# Neural-network predictions for known or invented materials (not first-principles results)

tetragonal CaMoO₄(101)/SiC(110) (F4̄3m) heterointerface
functional: ML-r2SCAN+rVV10 with HSE06 band edges
band offset VBM(CaMoO₄) − VBM(SiC): -2.93 eV

Mo₂Nb₂O₁₁ (space group C2)
functional: ML-DFT (r2SCAN)
E_form: -2.43 eV atom⁻¹